Machine-learning estimates, not calculations

Within estimated r2SCAN+rVV10, P42/mnm CoGa3(001) on Fm-3m Ac(100) is found to have a work per unit area to separate the interface into two free surfaces of 2.5 J m⁻².
Within estimated r2SCAN+rVV10, hexagonal Sc5Si3 (10-10) covered by cubic Mo3Ge (110) is found to have a work per unit area to separate the interface into two free surfaces of 4.2 J m⁻².
Within estimated r2SCAN+rVV10, trigonal ZrSe2 (0001) covered by WC-type ZrTe (10-11) (remark: this method failed a lab check: work of separation) is found to have a work per unit area to separate the interface into two free surfaces of 1.3 J m⁻².
Within estimated r2SCAN+rVV10, C2/m Ni3Sn4(001) on Fd-3m Ge(100) (remark: this method failed a lab check: work of separation) is found to have a work per unit area to separate the interface into two free surfaces of 1.9 J m⁻².
Within estimated r2SCAN+rVV10, bcc Mo (100) covered by cubic LaTe (100) is found to have a work per unit area to separate the interface into two free surfaces of 2.6 J m⁻².
Within estimated r2SCAN+rVV10, half-Heusler LiAlSi (100) covered by cubic KMnF3 (100) is found to have a work per unit area to separate the interface into two free surfaces of 2.1 J m⁻².
Cmcm TiSi2(010) on Pm-3m TlCl(110) was studied in estimated r2SCAN+rVV10 (remark: this method failed a lab check: work of separation), where its work per unit area to separate the interface into two free surfaces equals 1 J m⁻².
orthorhombic FeP2 (101) covered by CsCl-type YbPd (111) was studied in estimated r2SCAN+rVV10 (remark: this method failed a lab check: work of separation), where its work per unit area to separate the interface into two free surfaces equals 2.9 J m⁻².
the Mg (0001)–fluorite-type PbF2 (110) interface was studied in estimated r2SCAN+rVV10 (remark: this method failed a lab check: a work of adhesion's change between two substrates), where its reversible work per unit area to separate the interface into two free surfaces equals 0.8 J m⁻².
Within estimated r2SCAN+rVV10, Fd-3m HfW2(111) on Fd-3m PrMg2(111) is found to have a work per unit area to separate the interface into two free surfaces of 3.4 J m⁻².
Within estimated r2SCAN+rVV10, cubic AlAs (110) covered by hexagonal InGaO3 (11-20) is found to have a work per unit area to separate the interface into two free surfaces of 1.7 J m⁻².
Within estimated r2SCAN+rVV10, I41/amd Mo2N(101) on I4/mmm La2O2Te(103) (remark: this method failed a lab check: work of separation) is found to have a work per unit area to separate the interface into two free surfaces of 1.9 J m⁻².
hexagonal MoN (10-10) covered by cubic YMg (110) was studied in estimated r2SCAN+rVV10, where its work per unit area to separate the interface into two free surfaces equals 3.2 J m⁻².
columbite MgNb2O6 (010) covered by orthorhombic W2C (010) was studied in estimated r2SCAN+rVV10 (remark: this method failed a lab check: work of separation), where its work per unit area to separate the interface into two free surfaces equals 3 J m⁻².
rhombohedral KDyS2 (0001) covered by FeB-type ZrGe (001) was studied in estimated r2SCAN+rVV10 (remark: this method failed a lab check: work of separation), where its work per unit area to separate the interface into two free surfaces equals 0.6 J m⁻².
tetragonal Mo2B (001) covered by orthorhombic Ir2Si (100) was studied in estimated r2SCAN+rVV10, where its work per unit area to separate the interface into two free surfaces equals 5.4 J m⁻².
Within estimated r2SCAN+rVV10, cubic BaO (100) covered by trigonal La2O3 (0001) is found to have a work per unit area to separate the interface into two free surfaces of 0.5 J m⁻².
C15 NdPt2 (110) covered by hexagonal MoN (10-11) was studied in estimated r2SCAN+rVV10, where its work per unit area to separate the interface into two free surfaces equals 3.2 J m⁻².
Within estimated r2SCAN+rVV10, Cmcm V2B3(010) on R-3 CaMgC2O6(21-34) (remark: this method failed a lab check: work of separation) is found to have a work per unit area to separate the interface into two free surfaces of 1.2 J m⁻².
tetragonal Ba2PbO4 (001) covered by cubic InP (100) was studied in estimated r2SCAN+rVV10, where its work per unit area to separate the interface into two free surfaces equals 1 J m⁻².
Within estimated r2SCAN+rVV10, Cmcm YGe(001) on P6422 TaSi2(0001) is found to have a work per unit area to separate the interface into two free surfaces of 2.6 J m⁻².
Within estimated r2SCAN+rVV10, Pm-3m LaPb3(100) on C2/m NbTe2(20-1) is found to have a work per unit area to separate the interface into two free surfaces of 1.1 J m⁻².
hexagonal VP (10-10) covered by B2 ErMg (111) was studied in estimated r2SCAN+rVV10, where its work per unit area to separate the interface into two free surfaces equals 2.8 J m⁻².
Within estimated r2SCAN+rVV10, rutile IrO2 (100) covered by α-V3S (110) is found to have a work per unit area to separate the interface into two free surfaces of 4 J m⁻².